Calculated results with some random noise added

Within approximate HSE06, the Be_Ga–In_Ga center in wurtzite GaN is found to have a binding energy of the complex (positive means attraction) for Be_Ga^{×} + In_Ga^{×} → (Be_Ga–In_Ga)^{×} of 0.49 eV.
The Nb_Hf–S_O center in monoclinic HfO2 (No. 14) was studied in approximate HSE06 (remark: Nb_Hf–S_O(+7) may not be converged; S_O(+8) may not be converged; a level of Nb_Hf–S_O may be missing), where its binding energy of the complex (positive means attraction) for Fermi level at the host's own trapped hole's level equals -1.71 eV.
Within approximate HSE06, Y on Al's site next to a vacancy of O in α-Al2O3 (R-3c) is found to have a binding energy of the complex (positive means attraction) for Y_Al^{×} + v_O′′ → (Y_Al–v_O)′′ of 1.71 eV.